Task: estimate the ML-r2SCAN shifted to the HSE06 gap result for HfCaLi$_{2}$O$_{4}$ in I$\bar{4}$m2.
Answer: onset of direct absorption at 1 per μm 5.92 eV

Q: What does ML-r2SCAN+rVV10 shifted to the HSE06 gap give for MoNa$_{2}$S$_{4}$ in I$\bar{4}$2m?
A: The onset of direct absorption at 1 per μm is 2.27 eV.

Q: What does ML-r2SCAN+U shifted to the HSE06 gap give for V$_{3}$Pb$_{2}$O$_{9}$ in P1?
A: The onset of direct absorption at 1 per μm is 3.25 eV.

Q: What does ML-r2SCAN shifted to the HSE06 gap + SOC give for MgSb$_{2}$S$_{4}$ in R$\bar{3}$m?
A: The onset of direct absorption at 1 per μm is 1.29 eV.